Neural-network predictions for materials that may not exist (not calculations):

a BaTiO3/La0.5Y0.5Al0.25Lu0.75O3 heterostructure, (001) orientation, at the in-plane lattice constant of SrSnO3 was studied in an ML model of a dielectric-dependent hybrid + spin-orbit coupling (remark: this method failed a lab check), where its barrier height for holes going from BaTiO3 to La0.5Y0.5Al0.25Lu0.75O3 equals -0.12 eV.

Within ML-r2SCAN+rVV10, the (010) face of monoclinic Ti6O13 (Cm) is found to have an IP of 6.66 eV.

orthorhombic La2AgIn3 (Pmm2) was studied in ML-r2SCAN, where its modulus of rigidity (G) equals 32.8 GPa.

Within ML-r2SCAN, tetragonal HfTi3Fe12Co4B16 (I4mm) is found to have an estimated energy gap of 0.00 eV.

Ti-terminated CaTiO3(010) with a RuAl(110) overlayer was studied in ML-r2SCAN+rVV10 (remark: this method failed a lab check), where its interfacial cleavage energy equals 1.63 J/m².

The (10-13) face of trigonal FeCuAg2Pt2 (P3m1) was studied in ML-r2SCAN+rVV10, where its surface energy σ equals 1.73 J/m².

Within ML-r2SCAN+rVV10 with HSE06 band edges, 1L-MoSSe (S side down)/Pb(100) (remark: this method failed a lab check) is found to have an n-type Schottky barrier height of 0.27 eV.

trigonal Sc3AlGaNi6 (P3m1) was studied in ML-r2SCAN, where its ΔH_f equals -0.56 eV atom⁻¹.

The (11-26) face of rhombohedral SrCaIrSi (R3m) was studied in ML-r2SCAN, where its vacuum work function equals 2.91 eV.

Within ML-r2SCAN+rVV10 with HSE06 band edges, a TlBr(110)/Bi2GeO5(100) heterostructure is found to have a barrier height for holes going from TlBr to Bi2GeO5 of 1.55 eV.

Within ML-r2SCAN, cubic CsZr5U4C18 (F-43m) is found to have an estimated energy gap of 0.00 eV.

Within ML-DD-RSH-CAM, the point defect H(i) in triclinic Ga4Ti3O12 (P1) (remark: further charges may be stable) is found to have a charge-state transition level (0/+) referenced to the VBM of 4.27 eV.

TlTa8C4S8 (R-3m) was studied in ML-r2SCAN, where its K_0 equals 53 GPa.

orthorhombic TeSnS3 (Pnma) was studied in ML-HSE06+D3 (remark: without LO-TO splitting), where its highest-frequency Γ mode without LO–TO splitting equals 348 cm-1.

HfNi2Si2 on top of Ga2AsP(001) was studied in ML-r2SCAN with HSE06 band edges (remark: this method failed a lab check), where its n-type Schottky barrier height equals 1.11 eV.

monoclinic C5H5CuClN3O (C2/c) was studied in ML-r2SCAN+rVV10, where its m_h equals 9.2 m_e.